Properties predicted by machine learning for known or invented materials (not first-principles results).

[ML-r2SCAN+rVV10] Zn2LiP3O9·4H2O(011) surface (P-1): surface energy per unit area = 0.48 J/m²
[ML-r²SCAN] MgAl2In2CuAu14(111) surface (P2): surface energy per unit area = 0.84 J/m²